Task: estimate the ML-r²SCAN result for Ba$_4$Sr$_6$Pt$_2$Rh [#9].
Answer: bulk modulus 16 GPa

Q: What does ML-r²SCAN give for Bi$_2$IrRh$_4$Se$_2$ [#119]?
A: The bulk modulus is 104 GPa.